# Properties predicted by machine learning (not simulated directly)

cobalt(II) niobate (CoNb₂O₆) [R3m]; ML-r²SCAN; ion-clamped dielectric constant: 5.7
Cr₂Sr₃S₆ [R3̄c]; ML-r²SCAN; ε_∞ (r2SCAN): 6.5
LaB3S6 [Pmmm]; ML-HSE06; ion-clamped dielectric constant: 5.7
Cu₂TeS₃ [Cc]; ML-HSE06; ion-clamped dielectric constant: 9